Learned estimates of DFT results for real and hypothetical materials.

| compound | symmetry | theory | remark | result |
|---|---|---|---|---|
| Mg0.0625Cd0.9375S–Mg0.5Zn0.5Se heterointerface, strained to InSb (001) | - | ML-HSE06+SOC | this method failed a lab check | CBO (second layer relative to the first layer) 0.54 eV |
| BeCd4Te5 | I-4, No. 82 | ML-r2SCAN | - | predicted band-gap energy 1.56 eV |
| calcium fluoride (111) [Fm-3m]/ZrNi3(0001) [P6_3/mmc] junction | - | ML-r2SCAN+rVV10 | this method failed a lab check | separation work 1.01 J m-2 |
| monolayer germanium monosulfide/CuZn(110) interface | - | ML-r2SCAN+rVV10 | - | unrelaxed work of separation W_sep 0.93 J m-2 |
| glassy Ta19.5Zn7.7Sn2.6W2.2O68.1 | - | ML-r2SCAN+rVV10 | a learned potential made the glass | formation energy per atom -2.65 eV per atom |
| lanthanum borate (011) [Pnma]/4H silicon carbide (0001)B stack, coincidence cell 4 | - | ML-r2SCAN+rVV10 with HSE06 band edges | - | VBO (film relative to the substrate) -3.27 eV |
| glassy Al31.2Hf10.9O36.5N21.4 | - | ML-r2SCAN | a learned potential made the glass | static dielectric constant ε0 12.7 |
| Ga0.1875Al0.8125As–Mg0.6875Hg0.3125S heterointerface, strained to ZnS0.4375Se0.5625 (001) | - | ML-HSE06+SOC | this method failed a lab check | VBO (first layer relative to the second layer) 1.34 eV |
| H4PtRh | Fm-3m, No. 225 | ML-PBEsol | - | ρ(300 K) 9.1 μΩ·cm |
| RuAl2O5 | C2/c, No. 15 | ML-r2SCAN and HSE06 | - | static dielectric constant κ 13.9 |
| K9SbAs2Se9 | P2_1/m, No. 11 | ML-r2SCAN+rVV10 | - | electron band mass 1.47 m_e |
| CuAu in contact with hafnium oxide | - | ML-r2SCAN | a learned potential made the glass | unrelaxed work of separation 0.88 J m-2 |
| zinc(0001) deposited on lanthanum phosphate (010) (monazite structure) | - | ML-r2SCAN+rVV10 with HSE06 band edges | - | Ec − EF at the interface 3.33 eV |
| Ru2EuCP | Cmcm, No. 63 | ML-r2SCAN | - | E_form -0.64 eV per atom |
| In0.5Al0.5As/Cd0.625Mg0.375S0.6875Se0.3125 on InP(001) | - | ML-HSE06+SOC | this method failed a lab check | CBO (second layer relative to the first layer) -0.21 eV |
| Ga2Cr7Ti7N16 | Fm-3m, No. 225 | ML-r2SCAN | - | plasma frequency ωp 2.61 eV |